Estimates from a network trained on simulations for possibly hypothetical materials (not simulated directly):

We ran ML-HSE06 + spin-orbit coupling on In0.5625Ga0.4375As/AlAs0.5Sb0.5 on GaP0.3125Sb0.6875(110) (remark: this method failed a lab check) and found that its CBO (AlAs0.5Sb0.5 relative to In0.5625Ga0.4375As) is 0.92 eV.

When the In0.5625Al0.4375As0.9375P0.0625–ZnTe heterointerface, (110) orientation, at the in-plane lattice constant of InAs0.3125P0.6875 is calculated with ML-HSE06 + spin-orbit coupling (remark: this method failed a lab check), the CBO (ZnTe relative to In0.5625Al0.4375As0.9375P0.0625) is 1.04 eV.

When Si0.75Ge0.25/GaAs0.6875P0.3125 on Si0.75Ge0.25(001) is calculated with ML-HSE06 + spin-orbit coupling (remark: this method failed a lab check), the CBO (GaAs0.6875P0.3125 relative to Si0.75Ge0.25) is 0.41 eV.

We ran ML-HSE06 + spin-orbit coupling on Cd0.5Mg0.5Se/GaAs on GaSb(001) (remark: this method failed a lab check) and found that its CBO (GaAs relative to Cd0.5Mg0.5Se) is -0.49 eV.